# Surrogate-model predictions for real and hypothetical materials (not calculations)

crystal  space group  system  method  remark  result
amorphous La2O3-ZrO2-HfO2 (35.5 mol% ZrO2 and 22.7 mol% HfO2, balance La2O3)  -  -  ML-r2SCAN with HSE06's shift  a learned potential made the glass; this method failed a lab check  predicted E_Tauc 5.2 eV
orthorhombic NaBr·H2O  Pmma  H–Na antisite pair, charge: 0  ML-DFT (r2SCAN)  -  formation energy of a close antisite pair 1.7 eV
tetragonal tantalum phosphide (001)/orthorhombic BaSiN2(010) contact  -  -  ML-r2SCAN+rVV10 with HSE06 band edges  this method failed a lab check  n-type Schottky barrier height 3.5 eV
cubic Li2 Sb1 Sn1  F-43m  (3 3 1) surface plane  ML-r2SCAN+rVV10  -  surface formation energy 0.5 J/m2
B28H30N4O4  P-1  -  ML-r2SCAN+rVV10  -  conduction-band effective mass 8 m_0
AgMg(110) bonded to zirconia(210) (polar orthorhombic hafnia type)  -  -  ML-r2SCAN+rVV10 with HSE06 band edges  -  n-type Schottky barrier height 1.2 eV
cubic nickel(II) fluoride  Fm-3m  -  ML-DFT (r2SCAN)  -  orientation-averaged linear expansion coefficient α(300 K) 13 10⁻⁶/K
tetragonal O6 Ru1 Ti2  P42/mnm  neutral O vacancy (V_O), O-rich conditions  ML-DFT (r2SCAN)  -  defect formation energy 3.9 eV